Estimates for ideal, clean interfaces

We ran estimated r²SCAN+rVV10 on a film of TiGe2(111) [Fddd] on Cu2CdSiS4(010) [Pmn21] (remark: this method failed a lab check: work of separation) and found that its work of interfacial separation is 0.67 J m-2.
When Ru(0001) deposited on Mg-terminated MgB2(0001) (aluminium diboride type) is calculated with estimated r²SCAN+rVV10 (remark: this method has passed no lab check, and failed one on pairs that react), the work of separation (WoS) is 3.56 J m-2.
When a film of PtSb(10-11) [P63/mmc] on Pt(111) [Fm-3m] is calculated with estimated r²SCAN+rVV10, the work of interfacial separation is 2.79 J m-2.
When a film of Nb3Ge(110) [Pm-3n] on Co2FeAl(111) [Fm-3m] is calculated with estimated r²SCAN+rVV10, the work of interfacial separation is 4.83 J m-2.
We ran estimated r²SCAN+rVV10 on Fm-3m Co2MnGe(100) on Fm-3m TiN(100) and found that its work of interfacial separation is 3.23 J m-2.
We ran estimated r²SCAN+rVV10 on I4/mcm W2B(211) on P6/mmm BaAg5(10-10) and found that its work of interfacial separation is 2.36 J m-2.
When a film of TaNi3(010) [Pmmn] on CdSe(10-10) [P63mc] is calculated with estimated r²SCAN+rVV10 (remark: this method failed a lab check: work of separation), the work of interfacial separation is 2.06 J m-2.
We ran estimated r²SCAN+rVV10 on a film of LaCuO3(01-12) [R-3c] on Pt3Ge(112) [I4/mcm] and found that its work of interfacial separation is 2.79 J m-2.